Learned estimates of DFT results for known or invented materials

ML-r²SCAN+rVV10 gives a bilayer of SrTiBr6 (remark: this method failed a lab check) a separation energy per unit area of 0.23 J/m2. ML-r²SCAN+rVV10 gives a bilayer of TaBr (remark: this method failed a lab check) a separation energy per unit area of 0.31 J/m2. ML-r²SCAN+rVV10 predicts that a bilayer of InGeSe (remark: this method failed a lab check) has a separation energy per unit area of 0.25 J/m2. ML-r²SCAN+rVV10 gives a bilayer of Ta3SiSe6 (remark: this method failed a lab check) a separation energy per unit area of 0.36 J/m2. ML-r²SCAN+rVV10 predicts that a bilayer of TaOsS4 (remark: this method failed a lab check) has a separation energy per unit area of 0.36 J/m2. ML-r²SCAN+rVV10 gives a bilayer of HfSiTe (remark: this method failed a lab check) a separation energy per unit area of 0.44 J/m2. ML-r²SCAN+rVV10 gives a bilayer of TaSe4Cl (remark: this method failed a lab check) a separation energy per unit area of 0.28 J/m2. ML-r²SCAN+rVV10 gives a bilayer of Sb2AsS2 (remark: this method failed a lab check) a separation energy per unit area of 0.39 J/m2. ML-r²SCAN+rVV10 predicts that bilayer VCl2 (remark: this method failed a lab check) has a separation energy per unit area of 0.20 J/m2. ML-r²SCAN+rVV10 gives a bilayer of Sc2TiI2 (remark: this method failed a lab check) a separation energy per unit area of 0.27 J/m2. ML-r²SCAN+rVV10 predicts that a bilayer of YBr2 (remark: this method failed a lab check) has a separation energy per unit area of 0.19 J/m2. ML-r²SCAN+rVV10 gives bilayer Li3TeO3(OH) (remark: this method failed a lab check) a separation energy per unit area of 0.29 J/m2. ML-r²SCAN+rVV10 predicts that bilayer NbS2Br2 (remark: this method failed a lab check) has a separation energy per unit area of 0.22 J/m2. ML-r²SCAN+rVV10 predicts that a bilayer of Bi4Te3S3 (remark: this method failed a lab check) has a separation energy per unit area of 0.28 J/m2. ML-r²SCAN+rVV10 gives a bilayer of Ni2CsSe3 (remark: this method failed a lab check) a separation energy per unit area of 0.33 J/m2. ML-r²SCAN+rVV10 predicts that a bilayer of SnAs2 (remark: this method failed a lab check) has a separation energy per unit area of 0.35 J/m2. ML-r²SCAN+rVV10 predicts that a bilayer of ScI3 (remark: this method failed a lab check) has a separation energy per unit area of 0.19 J/m2. ML-r²SCAN+rVV10 predicts that a bilayer of Cr3S4 (remark: this method failed a lab check) has a separation energy per unit area of 0.37 J/m2. ML-r²SCAN+rVV10 predicts that a bilayer of La2PI2 (remark: this method failed a lab check) has a separation energy per unit area of 0.21 J/m2. ML-r²SCAN+rVV10 predicts that bilayer FeBr2 (remark: this method failed a lab check) has a separation energy per unit area of 0.21 J/m2. ML-r²SCAN+rVV10 gives bilayer CdI2O6 (remark: this method failed a lab check) a separation energy per unit area of 0.79 J/m2. ML-r²SCAN+rVV10 predicts that bilayer YCl3 (remark: this method failed a lab check) has a separation energy per unit area of 0.15 J/m2. ML-r²SCAN+rVV10 predicts that a bilayer of Ca2CuTe2I2 (remark: this method failed a lab check) has a separation energy per unit area of 0.24 J/m2. ML-r²SCAN+rVV10 predicts that a bilayer of phosphorus in the group 64 structure (remark: this method failed a lab check) has a separation energy per unit area of 0.37 J/m2. ML-r²SCAN+rVV10 gives bilayer VAgP2S6 (remark: this method failed a lab check) a separation energy per unit area of 0.25 J/m2. ML-r²SCAN+rVV10 predicts that a bilayer of SnBi2Se4 (remark: this method failed a lab check) has a separation energy per unit area of 0.30 J/m2. ML-r²SCAN+rVV10 gives a bilayer of Nb3TeI7 (remark: this method failed a lab check) a separation energy per unit area of 0.26 J/m2. ML-r²SCAN+rVV10 gives a bilayer of ZrTiS4 (remark: this method failed a lab check) a separation energy per unit area of 0.30 J/m2. ML-r²SCAN+rVV10 predicts that a bilayer of VPS3 (remark: this method failed a lab check) has a separation energy per unit area of 0.26 J/m2. ML-r²SCAN+rVV10 gives a bilayer of Ta2CSe2 (remark: this method failed a lab check) a separation energy per unit area of 0.38 J/m2. ML-r²SCAN+rVV10 predicts that bilayer ThNI (remark: this method failed a lab check) has a separation energy per unit area of 0.28 J/m2. ML-r²SCAN+rVV10 gives a bilayer of Nb3WSe8 (remark: this method failed a lab check) a separation energy per unit area of 0.37 J/m2.